Surrogate-model predictions

ML-predicted HSE06 gives a nearest-neighbor pair of a Li atom at an interstitial site and a V_O vacancy in α-Al2O3 (space group R-3c) (remark: shallow levels aren't counted) a thermodynamic -1/-3 level above the valence band of 8.09 eV.

ML-estimated HSE06 gives an extra Co atom between lattice sites paired with one P atom in place of a host Hf atom at nearest-neighbour distance in monoclinic HfO2 a binding energy (positive if they attract) (Fermi level at the conduction band's bottom) of 1.55 eV.

estimated HSE06 gives a complex of an iron atom occupying a zinc site and a zinc interstitial in wurtzite ZnO (remark: shallow levels aren't counted) a transition level for +3/+2 relative to the VBM of 0.36 eV.

ML-predicted HSE06 predicts that the N_As-Sr_B pair in cubic BAs (space group F-43m) (remark: shallow levels aren't counted) has a ε(0/-1) − E_V of 0.88 eV.

ML-predicted HSE06 gives Na substituting for Ga and the Fe_Ga substitutional defect on neighbouring sites in β-Ga2O3 a defect-pair binding energy for Fe_Ga(+1) + Na_Ga(0) → Fe_Ga–Na_Ga(+1) of 0.58 eV.

surrogate HSE06 predicts that the Cu_Ca-N_i pair in CaF2 (space group Fm-3m) (remark: shallow levels aren't counted) has a +1/0 charge-state transition energy above the VBM of 3.29 eV.

estimated HSE06 predicts that a nearest-neighbor pair of titanium on the hafnium site and sulfur replacing an oxygen atom in Hf0.5Zr0.5O2 in hafnia's polar orthorhombic form, with Hf and Zr in alternate (001) planes has a pair binding energy at total charge +2 of 0.99 eV.

ML-predicted r2SCAN gives I substituting O and migrating via a O vacancy in charge state +1 in hafnon, HfSiO4 a migration barrier of 4.43 eV.

estimated HSE06 gives the +3 state of Ni_i in TiO2 (rutile) a migration energy of 1.01 eV.

surrogate r2SCAN predicts that Si(i) carrying total charge -2 in LiTaO3 (space group R3c) (rhombohedral) has an activation energy for migration of 0.97 eV.

ML-predicted HSE06 predicts that the F_O-Zr_Be complex in wurtzite BeO has a binding energy (positive if they attract) (F_O(-1) + Zr_Be(-1) → F_O–Zr_Be(-2)) of 3.68 eV.

estimated HSE06 gives the C_O-La_i complex in hexagonal La2O3 (remark: shallow levels aren't counted) a transition level below conduction band (+5/+3) of 2.88 eV.

ML-estimated hybrid DFT (HSE06) predicts that a Si vacancy complexed with the vanadium interstitial in diamond cubic elemental silicon (remark: shallow levels aren't counted) has a transition level above valence band (0/-1) of 0.76 eV.

ML-estimated HSE06 predicts that Fe_C with a neighbouring V_C with charge 0 in 4H-SiC has an energy barrier for diffusion (excluding formation) of 4.71 eV.

ML-HSE06 gives a defect pair of an interstitial H atom and an interstitial vanadium atom in cubic boron nitride a complex binding energy for H<sub>i</sub>′ + vanadium<sub>i</sub><sup>×</sup> ⇌ (H<sub>i</sub>-vanadium<sub>i</sub>)′ (> 0 is attractive) of 1.69 eV.

ML-predicted HSE06 predicts that Li on Sn's site next to Zr on Sn's site in romarchite (SnO) (remark: shallow levels aren't counted) has a transition level above valence band (0/-1) of 0.12 eV.

estimated HSE06 gives the Zr_Zn-Zn_i pair in crystalline InGaZnO4, with Ga and Zn ordered in rows (remark: shallow levels aren't counted) a +4/+2 thermodynamic level (from VBM) of 2.13 eV.

ML-estimated HSE06 gives Ge on the Si sublattice immediately neighbouring the Zr-on-Si substitution in beta-Si3N4 (space group P63/m) a charge-neutral pair binding energy of -0.05 eV.

ML-predicted HSE06 gives Sb occupying one In site as a nearest neighbour of the Li interstitial in bixbyite In2O3 (space group Ia-3) a binding energy, neutral complex from neutral partners of -0.67 eV.

estimated HSE06 gives the Ta_Ga-Fe_i pair in zinc-blende GaP a binding energy of the +1 complex of 0.4 eV.

ML-predicted HSE06 predicts that a nearest-neighbor pair of Zn on the Ge site and Ga substituting for Ge in argutite (GeO2) (remark: shallow levels aren't counted) has a ε(-1/-2) above the valence band maximum of 1.3 eV.

ML-predicted HSE06 gives a nearest-neighbor pair of Ge at a Zr site and substitutional Cd on the Si sublattice in ZrSiO4 (space group I41/amd) (remark: shallow levels aren't counted) a transition level above valence band (+1/0) of 0.59 eV.

ML-estimated HSE06 gives substitutional F on the O site as a nearest neighbour of Fe substituting for Zr in monoclinic ZrO2 (remark: shallow levels aren't counted) a charge transition level (0/-1) below the conduction band minimum of 2.17 eV.

ML-predicted HSE06 predicts that one Sn atom in place of a host Ti atom with the Fe_Ti substitutional defect as its nearest neighbour in antiferrodistortive SrTiO3 (remark: shallow levels aren't counted) has a position of the +2/+1 level above the VBM of 0.41 eV.

estimated HSE06 predicts that S migration by the interstitial mechanism in ZnSe (space group F-43m) (zinc-blende, charge +1) has a rate-limiting migration barrier of 0.77 eV.

surrogate HSE06 predicts that tellurium substituting for oxygen next to yttrium in place of one silicon atom in α-quartz SiO2 (space group P3221) (remark: shallow levels aren't counted) has a 0/-1 level relative to the VBM of 3.92 eV.

estimated HSE06 gives a Cl_i interstitial beside a Se_As substitution in cubic GaAs (remark: shallow levels aren't counted) a transition level below conduction band (+2/0) of 1.01 eV.

surrogate HSE06 gives the 1NN complex of substitutional Na on the In site with an extra Fe atom between lattice sites in cubic InP (space group F-43m) a binding energy of the complex formed via Na_In(-1) + Fe_i(+1) → Na_In–Fe_i(0) of 1.56 eV.

estimated HSE06 gives the Ga_Sc-W_Sc complex in cubic Sc2O3 (space group Ia-3) (remark: shallow levels aren't counted) a +3/+2 charge-state transition energy above the VBM of 2.44 eV.

estimated r2SCAN gives O hopping via vacancies in TaN (space group P-6m2) (WC-type, on Ta's site, paired with a vacancy of Ta) a migration enthalpy of 3.56 eV.

ML-predicted HSE06 gives interstitial C next to interstitial Co in bixbyite Y2O3 (remark: shallow levels aren't counted) a transition level below conduction band (+2/+1) of 3.3 eV.

surrogate HSE06 predicts that yttrium migration by the interstitial mechanism in InGaAs2 (space group P-4m2) (ordered zinc-blende, charge +3) has a migration barrier of 1.36 eV.